Properties predicted by machine learning for known or invented materials:

With ML-r²SCAN, we obtain for crystalline Ti₃ZrC₄/HfO₂ (remark: a learned potential made the glass) a W_sep (unrelaxed) of 1.83 J/m². Calculations on TaBe/HfSiO₄ with ML-r²SCAN (remark: a learned potential made the glass) yield a W_sep (unrelaxed) of 2.24 J/m². Calculations on crystalline W3LaN4 on amorphous Al2O3 with 2 O/nm² between them with ML-r²SCAN (remark: a learned potential made the glass) yield a W_sep (unrelaxed) of 2.38 J/m². With ML-r²SCAN, we obtain for V₃Cd/ZrO₂ (remark: a learned potential made the glass) a W_sep (unrelaxed) of 1.77 J/m². Calculations on NiTa/Al₂O₃ with ML-r²SCAN (remark: a learned potential made the glass) yield a W_sep (unrelaxed) of 2.37 J/m². Calculations on Pt3Mo on amorphous ZrO2 with 7 O/nm² between them with ML-r²SCAN (remark: a learned potential made the glass) yield a W_sep (unrelaxed) of 2.81 J/m². With ML-r²SCAN, we obtain for Al3Ir on amorphous Al2O3 (remark: a learned potential made the glass) a W_sep (unrelaxed) of 1.78 J/m². Calculations on crystalline TiC/ZrO₂, with 2 O/nm² at the interface with ML-r²SCAN (remark: a learned potential made the glass) yield a W_sep (unrelaxed) of 4.61 J/m². With ML-r²SCAN, we obtain for Ti₃Cu/Al₂O₃, with 4.5 O/nm² at the interface (remark: a learned potential made the glass) a W_sep (unrelaxed) of 2.92 J/m². With ML-r²SCAN, we obtain for Ti₃Fe/SiO₂ (remark: a learned potential made the glass) a W_sep (unrelaxed) of 3.04 J/m². Calculations on crystalline PdMo on amorphous HfO2 with ML-r²SCAN (remark: a learned potential made the glass) yield a W_sep (unrelaxed) of 2.27 J/m². Calculations on SbCu/ZrO₂ with ML-r²SCAN (remark: a learned potential made the glass) yield a W_sep (unrelaxed) of 0.26 J/m².